Estimated by a model fitted to DFT

formula & method & remark & interfacial work of separation [J m⁻²] \\
\hline
I4/mmm Mn3Ga(001) on Pbam Y4C5(100) & surrogate r2SCAN+rVV10 & - & 1.87 \\
Ta3N5(001) (Cmcm)/MgSc2S4(110) (Fd-3m) stack & surrogate r2SCAN+rVV10 & - & 1.05 \\
P-6m2 WC(11-20) on Pnma NdBO3(100) & surrogate r2SCAN+rVV10 & this method failed a lab check: work of separation & 1.91 \\
Pm-3m TbZn(111) on Fm-3m LiCl(100) & surrogate r2SCAN+rVV10 & this method failed a lab check: work of separation & 0.57 \\
Mo(110) on CaCO3(10−14) & surrogate r2SCAN+rVV10 & this method failed a lab check: a work of adhesion's change between two substrates & 0.99 \\
Li3PO4(100) (Pnma)/Ag2SO4(001) (Fddd) stack & surrogate r2SCAN+rVV10 & - & 1.01 \\
Sc2C(0001) (P-3m1)/Pd(110) (Fm-3m) stack & surrogate r2SCAN+rVV10 & - & 4.56 \\
Pm-3m Sc3InN(100) on I-4 ZnIn2Te4(100) & surrogate r2SCAN+rVV10 & this method failed a lab check: work of separation & 1.8 \\
Pm-3m SmRh(111) on P63/mmc Ti2InN(0001) & surrogate r2SCAN+rVV10 & - & 3.87 \\
Ce(111) on YB-ended YB2(11−21) (aluminium diboride structure) & surrogate r2SCAN+rVV10 & this method has passed no lab check, and failed one on pairs that react & 2.71 \\
TiGa3(001) (I4/mmm)/HfRu(100) (Pm-3m) stack & surrogate r2SCAN+rVV10 & - & 4.34 \\
Hf3Ge(100) (P4_2/n)/BaWO4(001) (I4_1/a) stack & surrogate r2SCAN+rVV10 & this method failed a lab check: work of separation & 1.63 \\
MoTe2(0001) (P6_3/mmc)/CuAlS2(101) (I-42d) stack & surrogate r2SCAN+rVV10 & - & 0.28 \\
Ca(111) on corundum-type Ga2O3(0001) & surrogate r2SCAN+rVV10 & this method failed a lab check: a work of adhesion's change between two substrates & 2.51 \\
Cmcm YGe3(010) on P63/mcm Sc5Si3(10-10) & surrogate r2SCAN+rVV10 & - & 2.86 \\
Fm-3m YB12(100) on R-3m Bi2GeTe4(0001) & surrogate r2SCAN+rVV10 & this method failed a lab check: work of separation & 0.59 \\
Ru4Si3(001) (Pnma)/CaGeN2(001) (I-42d) stack & surrogate r2SCAN+rVV10 & this method failed a lab check: work of separation & 2.58 \\
C2/m As2Te3(001) on I41/amd CaCrO4(100) & surrogate r2SCAN+rVV10 & - & 0.28 \\
NdPt2(110) (Fd-3m)/Al(100) (Fm-3m) stack & surrogate r2SCAN+rVV10 & - & 3.37 \\
P63/mmc WB2(0001) on Cmc21 ZrGeTe4(010) & surrogate r2SCAN+rVV10 & this method failed a lab check: work of separation & 2.14 \\
Pd(001) on V2C(111) & surrogate r2SCAN+rVV10 & this method has passed no lab check, and failed one on pairs that react & 4.22 \\
Pd(111) on Sr-ended SrVO3(001) (cubic perovskite structure) & surrogate r2SCAN+rVV10 & this method has passed no lab check, and failed one on pairs that react & 1.5 \\
Co2Al9(001) (P2_1/c)/TiW(100) (Fd-3m) [bcc (100)] stack & surrogate r2SCAN+rVV10 & - & 4.37 \\
Cu3NbSe4(100) (P-43m)/ZnGeAs2(100) (I-42d) stack & surrogate r2SCAN+rVV10 & - & 0.7 \\